# Learned estimates of DFT results for known or invented materials (not calculations)

## hexagonal InAlS₃ (P6₁), 300 K
ML-r2SCAN results
κ_lat: 3.26 W/(m K)

## orthorhombic MgRe₂Sb₂O₈ (Cmce)
ML-r²SCAN+U results
maximum local magnetic moment: 0.70 Bohr magnetons

## Ba2GaGeN (P21/m), (100) surface, from the bulk band edges
ML-HSE06 results
conduction band minimum below the vacuum level: 1.67 eV

## monoclinic SrMg₃Hf₄O₁₂ (Pm)
ML-r2SCAN results
vib. free energy (200 K): 53.0 meV atom⁻¹